Estimates, from a fitted model

For each compound: ML-estimated Debye temperature [K]; ML-estimated point of fusion [K]; ML-estimated volume per atom [Å³]; ML-estimated highest phonon frequency ω_max [cm⁻¹]; ML-estimated thermal conductivity [W/(cm K)]
MgHfPd2, 228, 1682, 16.90, 240, 0.230
InNi2Sn [Fm-3m], 255, 1293, 15.48, 211, 0.355
Sr4ZnCu2W2O13, 368, 1821, 12.21, 861, 0.0232
PrPt1.19Zn0.81, 186, 1527, 20.8, 182, 0.125
Mg0.95O0.05Zn5, 345, 805, 15.87, 287, 0.52
Ba(CuPd)2, 224, 1253, 19.02, 217, 0.428
CaGd2NiO5, 387, 2278, 12.77, 747, 0.0248
Sr2YPtO6, 410, 2287, 13.57, 706, 0.0294
ZnCl, 183, 563, 24.3, 319, 0.0277
CeN2P2, 463, 1771, 14.73, 845, 0.066
ScPd2Bi [Fm-3m], 192, 1561, 18.30, 188, 0.108
Nb1.84V0.16Se3, 266, 1635, 20.1, 339, 0.0178
Sr2LiMnP2, 310, 1510, 22.8, 406, 0.0226
V2GaN, 511, 1766, 11.67, 607, 0.206
Sr3MgTa2O9, 453, 2337, 12.82, 851, 0.0298
BaB2As3, 322, 1581, 20.3, 719, 0.073